# Machine-learning estimates for possibly hypothetical materials

Q: What does ML-r2SCAN with HSE06 band edges give for NiSb2 on 3C-SiC(110) (remark: this method failed a lab check)?
A: The electron injection barrier is 0.65 eV.

Q: What does ML-r2SCAN with HSE06 band edges give for AuCu3 on Ge(111) (remark: this method failed a lab check)?
A: The electron injection barrier is 0.65 eV.